tellurium (Im-3m, cubic), dilute Ru impurity
functional: ML-DFT-r2SCAN
enthalpy of dissolution of the solute from its elemental form: 0.12 eV